{"formula": "tysonite LaF₃", "sg": "P-3c1", "case": "(10-10) surface plane", "xc": "ML-DFT (r2SCAN)", "directionally averaged tensile surface stress [N/m]": 0.89}